Estimated by a model fitted to DFT

ML-predicted HSE06 predicts that C on Hf's site next to interstitial Li in polar orthorhombic HfO2 (remark: shallow levels aren't counted) has an energy of the -1/-3 transition above the valence band top of 4.73 eV.
ML-estimated HSE06 gives interstitial Mn next to interstitial Mn in silicon (remark: shallow levels aren't counted) a transition level above valence band (+2/+1) of 0.69 eV.
ML-predicted HSE06 predicts that Al on O's site next to interstitial Mn in theta-Al2O3 (remark: shallow levels aren't counted) has a transition level above valence band (+2/+1) of 3.4 eV.
ML-HSE06 predicts that the first-neighbour pair formed by one W atom in place of a host Ga atom and N on the O sublattice in β-Ga2O3 (remark: shallow levels aren't counted) has a +2/+1 level, VBM-referenced of 2.62 eV.
ML-estimated r2SCAN predicts that Si_As bound to a nearest-neighbour As vacancy in charge state -2 in GaAs (F-43m) (zinc-blende) has a migration enthalpy of 2.89 eV.
ML-predicted HSE06 predicts that the nearest-neighbour configuration of a single Hf atom replacing Ga and Ga at an interstitial site in wurtzite GaN has a binding energy of the neutral pair of 0.65 eV.
ML-predicted HSE predicts that an indium-for-carbon substitution next to a vanadium-for-silicon substitution in 4H-silicon carbide (P63mc, hexagonal) has an E_bind for In(C)^{-} + vanadium(Si)^{0} -> (In(C)-vanadium(Si))^{-} (energy cost of separating the pair) of 0.94 eV.
estimated r2SCAN gives vacancy-mediated Zr_N (V_N partner) in TaN (WC-type) a migration barrier of 4.92 eV.
estimated HSE06 predicts that Be on In's site next to Zn on In's site in cubic In2O3 has a neutral binding energy of 1.09 eV.
surrogate HSE06 predicts that the Ba_Zr-Mg_Zr pair in monoclinic ZrO2 (P21/c) has a pair binding energy (Ba_Zr(-2) + Mg_Zr(-2) → Ba_Zr–Mg_Zr(-4)) of -0.26 eV.
ML-estimated HSE06 predicts that Ag on Si's site next to B on Ge's site in zinc-blende SiGe (an ordered alloy) (remark: shallow levels aren't counted) has a ε(-1/-2) referenced to the valence band edge of 0.74 eV.
estimated HSE06 predicts that the scandium vacancy beside the scandium vacancy in cubic Sc2O3 has a binding energy for E_F pinned at mid-gap of -1.78 eV.